Values estimated by a neural network for known or invented materials.

When In18Co16Ru3 (P4bm, tetragonal) is calculated with ML-PBEsol, the crystal density is 9.8 g/cm3.
We ran ML-r2SCAN on TiNiRhPt (R3m, rhombohedral) and found that its bulk modulus is 231 GPa.
When Nb3Ni13AsPt3 (I41/amd, tetragonal) is calculated with ML-r2SCAN, the imaginary part of the dielectric constant due to interband transitions at 5 eV is 7.73.
We ran ML-r2SCAN on HfYFePd (F-43m) and found that its ε′(633 nm) is -2.7.